# Properties predicted by machine learning for possibly hypothetical materials (not simulated directly)

AgNbAs2O6 (Pmn21)
functional: ML-r²SCAN
maximum effective transverse piezoelectric coefficient e31,f: 1.2 C/m2

cubic RuSi(100)/tetragonal MgF2(101) heterointerface
functional: ML-r2SCAN+rVV10 with HSE06 band edges
conduction band offset Ec(RuSi) − Ec(MgF2): -2.8 eV

Pd2SrSbAs (I4/mmm, No. 139)
functional: ML-r²SCAN
cohesive energy per atom: 3.9 eV per atom

Ru3In24Y4La2 (P4/mmm, No. 123)
functional: ML-r²SCAN
spin polarization of the current: 5 %

Zn4Al8ScCe7 (P63/mmc, No. 194)
functional: ML-r²SCAN
absorptive part of the interband relative permittivity at 1.5 eV: 32

Sn4PdMo (Immm, No. 71)
functional: ML-r²SCAN
absorptive part of the interband relative permittivity at 2 eV: 23

VCa4AsP2O6 (P21/m, No. 11)
functional: ML-r2SCAN+SOC
band gap Eg including spin-orbit coupling (r2SCAN): 0.7 eV

LaSbSiO6 (P312, No. 149)
functional: ML-r²SCAN
splitting of the top two valence bands: 0.02 eV

NbGaBa2O6 (R-3m, No. 166)
functional: ML-r²SCAN
electron mass m* in the basal (ab) plane: 1.4 m_e

HfLiGe (P4/nmm, No. 129)
functional: ML-r²SCAN
lightness in the CIE L*a*b* color space: 72

Ta(110)/ε-TaN-type TaN(10−11) interface
functional: ML-r2SCAN+rVV10
remark: this method failed a lab check
Wad (capped at 2γ_metal): 4.4 J m⁻²

ScAlTiO5 (C2/c)
functional: ML-r2SCAN+rVV10 and r2SCAN
hole Fröhlich coupling constant: 4